crystal  symmetry  theory  K_0 [GPa]
Mn3Co2Ge5  P21/m  ML-r²SCAN  105
CaZnSiO4  P1  ML-r²SCAN  92